interface of Hg0.5Mg0.5S0.5625Se0.4375 with InAs, strained to InP (001) by ML-HSE06 + SOC (remark: this method failed a lab check) → CBO (InAs − Hg0.5Mg0.5S0.5625Se0.4375) -0.19 eV
interface of Ge0.875Si0.125 with GaAs, strained to Si0.25Ge0.75 (001) by ML-HSE06 + SOC (remark: this method failed a lab check) → CBO (GaAs − Si0.125Ge0.875) -0.06 eV
interface of Ga0.875In0.125N with ZnO, strained to GaN (10−10) by ML-HSE06 + SOC (remark: this method failed a lab check) → CBO (ZnO − In0.125Ga0.875N) -0.03 eV
Zn0.5625Mg0.4375Se0.0625Te0.9375/Hg0.4375Zn0.0625Mg0.5Se0.3125Te0.6875 on MgSe0.1875Te0.8125(110) by ML-HSE06 + SOC (remark: this method failed a lab check) → CBO (Hg0.4375Zn0.0625Mg0.5Se0.3125Te0.6875 − Zn0.5625Mg0.4375Se0.0625Te0.9375) -0.86 eV
interface of In0.6875Ga0.3125As0.6875Sb0.3125 with InSb0.6875P0.3125, strained to InAs (001) by ML-HSE06 + SOC (remark: this method failed a lab check) → CBO (InP0.3125Sb0.6875 − In0.6875Ga0.3125As0.6875Sb0.3125) 0.33 eV
interface of GaAs with Hg0.4375Zn0.125Mg0.4375Se, strained to GaAs0.1875Sb0.8125 (110) by ML-HSE06 + SOC (remark: this method failed a lab check) → CBO (Hg0.4375Zn0.125Mg0.4375Se − GaAs) 0.17 eV
interface of Ge0.3125Si0.6875 with Sn0.09375Si0.90625, strained to Si (001) by ML-HSE06 + SOC (remark: this method failed a lab check) → CBO (Si0.90625Sn0.09375 − Si0.6875Ge0.3125) -0.13 eV
In0.625Ga0.375As0.125P0.875/AlAs0.625P0.375 on GaAs(001) by ML-HSE06 + SOC (remark: this method failed a lab check) → CBO (AlAs0.625P0.375 − In0.625Ga0.375As0.125P0.875) -0.01 eV
interface of GaAs with Al0.625In0.375P, strained to MgSe (110) by ML-HSE06 + SOC (remark: this method failed a lab check) → CBO (In0.375Al0.625P − GaAs) 0.48 eV
interface of Ge0.3125Si0.6875 with Mg0.75Cd0.25S, strained to Si (001) by ML-HSE06 + SOC (remark: this method failed a lab check) → CBO (Cd0.25Mg0.75S − Si0.6875Ge0.3125) 0.15 eV
In0.5625Al0.4375As/Hg0.3125Mg0.6875Se on InAs(001) by ML-HSE06 + SOC (remark: this method failed a lab check) → CBO (Hg0.3125Mg0.6875Se − In0.5625Al0.4375As) -0.05 eV
interface of Si0.34375Ge0.625Sn0.03125 with ZnTe0.5625S0.4375, strained to Si0.25Ge0.75 (001) by ML-HSE06 + SOC (remark: this method failed a lab check) → CBO (ZnS0.4375Te0.5625 − Si0.34375Ge0.625Sn0.03125) 0.34 eV
interface of In0.5Al0.5As0.5Sb0.5 with ZnTe, strained to InAs (001) by ML-HSE06 + SOC (remark: this method failed a lab check) → CBO (ZnTe − In0.5Al0.5As0.5Sb0.5) 0.65 eV
interface of In0.3125Al0.125Ga0.5625N with Ga0.1875Al0.8125N, strained to GaN (0001) by ML-HSE06 + SOC (remark: this method failed a lab check) → CBO (Al0.8125Ga0.1875N − In0.3125Al0.125Ga0.5625N) 1.67 eV
Zn0.3125Cd0.6875Se/In0.125Al0.25Ga0.625As0.125Sb0.875 on In0.3125Ga0.6875Sb(001) by ML-HSE06 + SOC (remark: this method failed a lab check) → CBO (In0.125Al0.25Ga0.625As0.125Sb0.875 − Zn0.3125Cd0.6875Se) 0.49 eV
interface of In0.5Ga0.5As0.5P0.5 with Mg0.75Cd0.25S, strained to In0.1875Al0.8125P (001) by ML-HSE06 + SOC (remark: this method failed a lab check) → CBO (Cd0.25Mg0.75S − In0.5Ga0.5As0.5P0.5) 0.22 eV
interface of Ge with AlSb0.375As0.625, strained to Ge (110) by ML-HSE06 + SOC (remark: this method failed a lab check) → CBO (AlAs0.625Sb0.375 − Ge) -0.23 eV
Al0.375Ga0.625Sb/Cd0.8125Mg0.1875S0.5625Se0.4375 on GaSb(001) by ML-HSE06 + SOC (remark: this method failed a lab check) → CBO (Cd0.8125Mg0.1875S0.5625Se0.4375 − Al0.375Ga0.625Sb) -0.82 eV
Si0.09375Ge0.90625/In0.25Al0.4375Ga0.3125As0.25P0.3125Sb0.4375 on InP(001) by ML-HSE06 + SOC (remark: this method failed a lab check) → CBO (In0.25Al0.4375Ga0.3125As0.25P0.3125Sb0.4375 − Si0.09375Ge0.90625) 0.64 eV
interface of Cd0.0625Mg0.9375Se0.9375Te0.0625 with InP, strained to In0.5625Ga0.4375P (110) by ML-HSE06 + SOC (remark: this method failed a lab check) → CBO (InP − Cd0.0625Mg0.9375Se0.9375Te0.0625) -0.42 eV
In0.25Al0.6875Ga0.0625As/AlAs on GaSb(001) by ML-HSE06 + SOC (remark: this method failed a lab check) → CBO (AlAs − In0.25Al0.6875Ga0.0625As) -0.06 eV
interface of Ga0.1875In0.8125P with Cd0.8125Mg0.1875S0.4375Se0.5625, strained to InP (110) by ML-HSE06 + SOC (remark: this method failed a lab check) → CBO (Cd0.8125Mg0.1875S0.4375Se0.5625 − In0.8125Ga0.1875P) -0.06 eV
interface of Ge0.34375Si0.65625 with Ge, strained to Ge (001) by ML-HSE06 + SOC (remark: this method failed a lab check) → CBO (Ge − Si0.65625Ge0.34375) 0.49 eV
interface of Ga0.5625In0.4375As with Al0.1875Ga0.8125As0.3125Sb0.6875, strained to InP (001) by ML-HSE06 + SOC (remark: this method failed a lab check) → CBO (Al0.1875Ga0.8125As0.3125Sb0.6875 − In0.4375Ga0.5625As) 0.73 eV
interface of Ge0.90625Si0.09375 with Ga0.75Al0.25As, strained to Ge (110) by ML-HSE06 + SOC (remark: this method failed a lab check) → CBO (Al0.25Ga0.75As − Si0.09375Ge0.90625) 0.18 eV
interface of Mg0.375Cd0.625S with ZnTe0.1875Se0.8125, strained to Cd0.1875Mg0.8125S (110) by ML-HSE06 + SOC (remark: this method failed a lab check) → CBO (ZnSe0.8125Te0.1875 − Cd0.625Mg0.375S) 0.35 eV
interface of GaN with Zn0.625Mg0.375O, strained to ZnO (0001) by ML-HSE06 + SOC (remark: this method failed a lab check) → CBO (Mg0.375Zn0.625O − GaN) 0.20 eV
interface of Al0.8125Ga0.1875As0.9375P0.0625 with In0.6875Al0.125Ga0.1875As0.6875Sb0.3125, strained to GaSb (001) by ML-HSE06 + SOC (remark: this method failed a lab check) → CBO (In0.6875Al0.125Ga0.1875As0.6875Sb0.3125 − Al0.8125Ga0.1875As0.9375P0.0625) -0.45 eV
interface of MgSe0.5S0.5 with Ga0.5In0.5P, strained to GaSb (001) by ML-HSE06 + SOC (remark: this method failed a lab check) → CBO (In0.5Ga0.5P − MgS0.5Se0.5) -0.80 eV
GaAs0.9375P0.0625/GaAs0.9375Sb0.0625 on AlAs0.75Sb0.25(001) by ML-HSE06 + SOC (remark: this method failed a lab check) → CBO (GaAs0.9375Sb0.0625 − GaAs0.9375P0.0625) -0.07 eV
interface of In0.25Al0.125Ga0.625As with Ga0.75In0.25As, strained to GaAs0.375P0.625 (001) by ML-HSE06 + SOC (remark: this method failed a lab check) → CBO (In0.25Ga0.75As − In0.25Al0.125Ga0.625As) -0.13 eV
interface of Hg0.375Zn0.625S0.625Se0.375 with Zn0.4375Hg0.5625S, strained to GaSb (001) by ML-HSE06 + SOC (remark: this method failed a lab check) → CBO (Hg0.5625Zn0.4375S − Hg0.375Zn0.625S0.625Se0.375) -0.23 eV